Properties predicted by machine learning for materials that may not exist (not calculations):

compound; symmetry; method; G-modulus [GPa]
Ce3HfO8; C2/c; ML-DFT-r2SCAN; 73
FeAs₆O₈; #36; ML-r2SCAN+U+rVV10; 12